About these data: all values are estimated by a machine-learned model of the named method and are neither calculated nor measured. Some random noise has been added.

Within ML-predicted r2SCAN, the dopant segregation energy (best interface site relative to the semiconductor interior, negative if the interface is preferred) for the Cu_i defect at the Si(001) face beneath a layer of Hf2Ni (remark: an idealized interface) comes to about -1.26 eV.
For Zn on a host lattice site at the buried interface of V5Si3 (relaxed from COD 1539602)-covered SiGe(001) (remark: an idealized interface), the ML-predicted r2SCAN dopant segregation energy (best interface site relative to the semiconductor interior, negative if the interface is preferred) is about -0.8 eV.
Going by ML-predicted r2SCAN, the dopant segregation energy (positive if the dopant prefers the semiconductor interior to every interface site) for Au on Si(111) with a single Ga atom replacing Si at the interface (remark: an idealized interface) should be -1.3 eV.
The table lists the ML-predicted HSE06 attachment energy (one extra neutral interstitial joining a neutral cluster, positive if bound) for Si containing Ag at an interstitial site attached to a dopant-vacancy complex of composition GeV as 4.6 eV.
The bulk-to-interface segregation energy for Li at an interstitial site where NbPt2 meets Si(110) (remark: an idealized interface), according to ML-predicted r2SCAN, is -1.05 eV.
For SiGe (F-43m) with an interstitial Na atom sitting right next to C on the Ge sublattice, the binding energy (energy released when two neutral defects form a neutral pair) expected from ML-predicted HSE06 is -0.25 eV.
The ML-predicted r2SCAN number for the bulk-to-interface transfer energy (dopant energy at the best interface site minus that in the semiconductor) of one P atom in place of a host Si atom at the boundary between Si(001) and a film of CuAl (remark: an idealized interface) is -1.2 eV.
The value we adopt for the ML-predicted r2SCAN+rVV10 relaxed work of separation of Co(0001) on Mo2C(101) (ζ-Fe2N structure) with S at an areal density of 4.7 nm^-2 where the two meet (remark: this method has passed no lab check, and failed one on pairs that react) is 2.61 J/m2.
Entry for the Na_Ge substitutional defect and one In atom in place of a host Si atom on neighbouring sites in SiGe, ordered as zinc blende (the real alloy is random): ML-predicted HSE06 neutral-pair binding energy (positive when the pair is more stable than its separate neutral parts) = 1.0 eV.
What does ML-predicted r2SCAN give for the segregation energy of MnSi on SiGe(001) with Mo at an interstitial site at the interface (remark: an idealized interface)? -2.2 eV.
For the pair stabilization energy (energy saved by combining two neutral defects into a neutral complex) of one Mn atom in place of a host Mo atom and one Fe atom in place of a host Mo atom in adjacent positions in the monolayer MoSe2 lattice, ML-predicted HSE06 yields 1.09 eV.
For the neutral-state binding energy for one Pd atom in place of a host Ge atom paired with a single Ru atom replacing Ge at nearest-neighbour distance in germanium, the ML-predicted HSE06 value is about 0.27 eV.
The ML-predicted HSE06 binding energy for the vanadium interstitial adjacent to the vanadium-on-Si substitution in silicon (remark: all defects neutral) is about 2.23 eV.
The ML-predicted HSE06 prediction for the complex binding energy (sum of the two neutral formation energies minus that of the neutral pair) of an extra Ag atom on the monolayer next to an added O atom on top of the layer in monolayer MoTe2 is about 1.05 eV.
If ML-predicted HSE06 is used for Bi on the C sublattice adjacent to an extra Au atom between lattice sites in 3C-SiC, the resulting neutral-state binding energy is 1.41 eV.
Question: For Hf(0001) on CoSi(001) (FeSi structure) with 12.5 atoms/nm² of O where the two meet (remark: this method has passed no lab check, and failed one on pairs that react), what is the relaxed work of separation (cost per unit area of detaching the film, with the impurity on the more favourable face) in ML-predicted r2SCAN+rVV10? Answer: 2.3 J/m².
The predicted pair binding energy (neutral charge states, negative if unbound) for a pair of adjacent defects in SiGe, ordered as zinc blende (the real alloy is random) comprising Se occupying one Si site and Hf at a site normally held by Si, using ML-predicted HSE06, is 0.7 eV.
